Machine-learning estimates, not calculations

Crystal	Functional	Remark	Work of separation per unit area [J m-2]
film of P4/mbm Ta$_3$B$_2$(111) on P-42$_1$m BaTe$_3$(100)	estimated r²SCAN+rVV10	this method failed a lab check: work of separation	2.57
film of P6$_3$/mmc Be(0001) on F-43m SiC(110)	estimated r²SCAN+rVV10	this method failed a lab check: work of separation	2.76
film of Cmcm ScGe$_2$(021) on P-3m1 MgI$_2$(01-11)	estimated r²SCAN+rVV10	this method failed a lab check: work of separation	0.47
film of Fm-3m VH$_2$(111) on P6$_3$/mmc Er(0001)	estimated r²SCAN+rVV10	-	2.78
film of Pnma Pt$_2$Ge$_3$(001) on P6$_3$/mmc Co(0001)	estimated r²SCAN+rVV10	-	2.98
film of P6/mmm AlB$_2$(0001) on Fm-3m Cu(110)	estimated r²SCAN+rVV10	-	3.26
film of P-62m Pt$_2$Ge(10-11) on P6$_3$/mmc VP(10-10)	estimated r²SCAN+rVV10	-	2.54
film of Fm-3m Li$_2$S(110) on Pnnm OsAs$_2$(010)	estimated r²SCAN+rVV10	-	1.05